Estimates for ideal, clean interfaces

P4/mmm MnPt(001) on R-3m CaCN2(01-12) was studied in estimated r2SCAN+rVV10 (remark: this method failed a lab check: work of separation), where its work of interfacial separation equals 0.73 J/m2.
a film of Ti$_2$N(210) [P4$_2$/mnm] on CaCN$_2$(01$\bar{1}$2) [R$\bar{3}$m] was studied in estimated r2SCAN+rVV10 (remark: this method failed a lab check: work of separation), where its work of interfacial separation equals 1.2 J/m2.
Within estimated r2SCAN+rVV10, a film of Rh$_2$P(100) [Fm$\bar{3}$m] on MnPt(101) [P4/mmm] is found to have a work of interfacial separation of 4.1 J/m2.
a film of Cu(111) [Fm$\bar{3}$m] on BaAgP(11$\bar{2}$0) [P6$_3$/mmc] was studied in estimated r2SCAN+rVV10 (remark: this method failed a lab check: work of separation), where its work of interfacial separation equals 1.85 J/m2.
Within estimated r2SCAN+rVV10, Nb(110) in contact with ZrO2-terminated cubic perovskite-type BaZrO$_3$(001) (remark: this method failed a lab check: a work of adhesion's change between two substrates) is found to have a work of separation (WoS) of 1.75 J/m2.
Within estimated r2SCAN+rVV10, a film of Nb$_5$B$_6$(010) [Cmmm] on GaN(100) [F$\bar{4}$3m] (remark: this method failed a lab check: work of separation) is found to have a work of interfacial separation of 5.44 J/m2.
a film of NbP(101) [I4$_1$md] on Ti$_5$Si$_4$(100) [P4$_1$2$_1$2] was studied in estimated r2SCAN+rVV10, where its work of interfacial separation equals 3.91 J/m2.
Within estimated r2SCAN+rVV10, a film of Nb$_2$Se$_3$(10$\bar{1}$) [P2$_1$/m] on MnPd(110) [P4/mmm] is found to have a work of interfacial separation of 1.38 J/m2.
a film of Au(111) [Fm$\bar{3}$m] on Ta(110) [Im$\bar{3}$m] was studied in estimated r2SCAN+rVV10, where its work of interfacial separation equals 4.09 J/m2.
Within estimated r2SCAN+rVV10, a film of CuAl(001) [C2/m] on Pd$_3$Sn(100) [Pm$\bar{3}$m] is found to have a work of interfacial separation of 4.66 J/m2.
a film of ThN(111) [Fm$\bar{3}$m] on IrGe$_4$(10$\bar{1}$1) [P3$_1$21] was studied in estimated r2SCAN+rVV10, where its work of interfacial separation equals 3.32 J/m2.
Within estimated r2SCAN+rVV10, a film of Zr$_5$Ge$_3$(10$\bar{1}$0) [P6$_3$/mcm] on Hf(0001) [P6$_3$/mmc] is found to have a work of interfacial separation of 3.77 J/m2.
a film of NiSi$_2$(110) [Fm$\bar{3}$m] on Sb(0001) [R$\bar{3}$m] was studied in estimated r2SCAN+rVV10, where its work of interfacial separation equals 0.68 J/m2.
Fd-3m PrPt2(110) on P63/mmc Ru(0001) was studied in estimated r2SCAN+rVV10, where its work of interfacial separation equals 3.68 J/m2.
Within estimated r2SCAN+rVV10, Pm-3m HfIr3(111) on R-3m Bi2Te2Se(0001) (remark: this method failed a lab check: work of separation) is found to have a work of interfacial separation of 1.63 J/m2.
P63/mmc Tm(0001) on C2/m TaSb2(20-1) was studied in estimated r2SCAN+rVV10, where its work of interfacial separation equals 2.68 J/m2.
Within estimated r2SCAN+rVV10, a film of Cr$_3$C(001) [Pnma] on BaO(100) [Fm$\bar{3}$m] (remark: this method failed a lab check: work of separation) is found to have a work of interfacial separation of 1.53 J/m2.
Within estimated r2SCAN+rVV10, a film of ScAuSn(100) [F$\bar{4}$3m] on TaBO$_4$(110) [I4$_1$/amd] is found to have a work of interfacial separation of 0.99 J/m2.
Within estimated r2SCAN+rVV10, a film of NbN(100) [Fm$\bar{3}$m] on Ti$_4$O$_5$(001) [I4/m] is found to have a work of interfacial separation of 1.99 J/m2.
a film of LiZnN(110) [F$\bar{4}$3m] on Ge(111) [Fd$\bar{3}$m] was studied in estimated r2SCAN+rVV10, where its work of interfacial separation equals 1.56 J/m2.
C2/m CoGe(110) on P63/mmc NiAs(10-11) was studied in estimated r2SCAN+rVV10, where its work of interfacial separation equals 2.97 J/m2.
Within estimated r2SCAN+rVV10, La(111) in contact with Sr-terminated orthorhombic perovskite-type SrSnO$_3$(010) (remark: this method failed a lab check: a work of adhesion's change between two substrates) is found to have a work of separation (WoS) of 1.44 J/m2.
Within estimated r2SCAN+rVV10, a film of Tl(0001) [P6$_3$/mmc] on TiGe$_2$(010) [Fddd] is found to have a work of interfacial separation of 1.07 J/m2.
a film of SrP(10$\bar{1}$0) [P$\bar{6}$2m] on BiOBr(001) [P4/nmm] was studied in estimated r2SCAN+rVV10, where its work of interfacial separation equals 0.62 J/m2.